Estimates for ideal, clean interfaces

surrogate r²SCAN+rVV10 predicts that orthorhombic ZnAs(100) on cubic CuCl(100) has a work of interfacial separation of 1.27 J/m^2.

surrogate r²SCAN+rVV10 predicts that hexagonal Tc(0001) on tetragonal Ta4N5(100) has a work of interfacial separation of 3.59 J/m^2.